Predictions of a model fitted to DFT for known or invented materials (not simulated directly).

orthorhombic Y$_{3}$Ge$_{5}$(010) contact on monoclinic LaTaO$_{4}$(100) by ML-r2SCAN+rVV10 with HSE06 band edges (remark: this method failed a lab check) → n-type SBH 0.60 eV